Estimated by a model fitted to DFT

At the estimated HSE06 level, the Se_F–Fᵢ center in fluorite calcium fluoride shows a binding energy of the complex (Se_F[0] + Fᵢ[-] ⇌ (Se_F–Fᵢ)[-], positive = bound) of 0.82 eV. At the surrogate HSE06 level, the C_Ce–Clᵢ center in ceria (cerium(IV) oxide) shows a binding energy of the complex (neutral defects, positive = bound) of 1.95 eV. At the ML-predicted HSE06 level, C on O's site next to Se on O's site in beta-Ga2O3 (C2/m) shows a binding energy of the complex (C_O[2-] + Se_O[0] ⇌ (C_O–Se_O)[2-], positive = bound) of 0.27 eV. According to ML-HSE06, the V_Si–Hᵢ center in alpha-quartz silicon dioxide (P3₂21) has a binding energy of the complex (V_Si[2-] + Hᵢ[+] ⇌ (V_Si–Hᵢ)[-], positive = bound) of 4.68 eV. According to estimated HSE06, the Nb_Hf–O_Hf center in monoclinic hafnium dioxide (P2₁/c) has a binding energy of the complex (Nb_Hf[+] + O_Hf[-] ⇌ (Nb_Hf–O_Hf)[0], positive = bound) of 0.63 eV. At the estimated HSE06 level, the I_O–V_O center in m-zirconium oxide shows a binding energy of the complex (I_O[3+] + V_O[2+] ⇌ (I_O–V_O)[5+], positive = bound) of 0.1 eV. At the ML-estimated HSE06 level, Li on Al's site next to interstitial K in theta-Al2O3 (C2/m) shows a binding energy of the complex (Li_Al[2-] + Kᵢ[+] ⇌ (Li_Al–Kᵢ)[-], positive = bound) of 1.77 eV. According to ML-estimated HSE06, the Y_Si–V_Si center in Si₂N₂O (disilicon dinitride oxide) (Cmc2₁) has a binding energy of the complex (Y_Si[-] + V_Si[-] ⇌ (Y_Si–V_Si)[2-], positive = bound) of 1.5 eV. According to ML-estimated HSE06, the La_Hf–Feᵢ center in HfZrO₄ (HZO) (Pc) (modeled as an ordered alloy) has a binding energy of the complex (Fermi level in the middle of the gap, positive = bound) of 0.4 eV. At the surrogate HSE06 level, the Mo_Ge–P_Ge center in germanium-I shows a binding energy of the complex (neutral defects, positive = bound) of 0.44 eV. According to estimated HSE06, the Cl_Si–Nᵢ center in 3C-silicon carbide has a binding energy of the complex (Fermi level in the middle of the gap, positive = bound) of 2.46 eV. According to estimated HSE06, the P_Te–Naᵢ center in ZnTe (zinc telluride) (F4̄3m) has a binding energy of the complex (P_Te[-] + Naᵢ[+] ⇌ (P_Te–Naᵢ)[0], positive = bound) of 0.49 eV. According to ML-predicted HSE06, Fe on B's site next to interstitial Cu in BN (F-43m) has a binding energy of the complex (neutral defects, positive = bound) of 2.93 eV. At the ML-estimated HSE06 level, the Cd_Al–Ti_Al center in wurtzite aluminum nitride (P6₃mc) shows a binding energy of the complex (Cd_Al[-] + Ti_Al[-] ⇌ (Cd_Al–Ti_Al)[2-], positive = bound) of -0.46 eV. At the ML-HSE06 level, interstitial Cr next to interstitial Li in diamond cubic Si (Fd-3m) shows a binding energy of the complex (Fermi level at the conduction band minimum, positive = bound) of 0.34 eV. At the ML-HSE06 level, the Fe_Sc–Fᵢ center in C-type scandium(III) oxide shows a binding energy of the complex (neutral defects, positive = bound) of 0.54 eV. At the ML-HSE06 level, the As_Ga–Se_N center in hexagonal gallium(III) nitride shows a binding energy of the complex (Fermi level in the middle of the gap, positive = bound) of -1.2 eV. According to estimated HSE06, the P_Si–Niᵢ center in zircon-type hafnium orthosilicate has a binding energy of the complex (P_Si[-] + Niᵢ[0] ⇌ (P_Si–Niᵢ)[-], positive = bound) of 1.18 eV. At the ML-HSE06 level, the Sr_In–Zr_In center in c-indium sesquioxide shows a binding energy of the complex (Sr_In[-] + Zr_In[+] ⇌ (Sr_In–Zr_In)[0], positive = bound) of 0.54 eV. At the ML-estimated HSE06 level, the Hᵢ–Naᵢ center in cubic diamond (carbon) shows a binding energy of the complex (Hᵢ[-] + Naᵢ[+] ⇌ (Hᵢ–Naᵢ)[0], positive = bound) of 2.14 eV. According to surrogate HSE06, Sn on Zn's site next to interstitial Cl in wurtzite ZnO (P63mc) has a binding energy of the complex (neutral defects, positive = bound) of 0.06 eV. According to estimated HSE06, the Li_Ga–Zr_Ga center in zinc-blende gallium(III) phosphide has a binding energy of the complex (Li_Ga[-] + Zr_Ga[+] ⇌ (Li_Ga–Zr_Ga)[0], positive = bound) of 0.57 eV. According to ML-estimated HSE06, the Ge_In–Li_Zn center in InGaZnO₄ (IGZO) (P2/m) (modeled as an ordered alloy) has a binding energy of the complex (neutral defects, positive = bound) of 2.78 eV. At the surrogate HSE06 level, the Ca_Ga–Asᵢ center in ZB gallium(III) arsenide shows a binding energy of the complex (Ca_Ga[-] + Asᵢ[+] ⇌ (Ca_Ga–Asᵢ)[0], positive = bound) of 0.66 eV.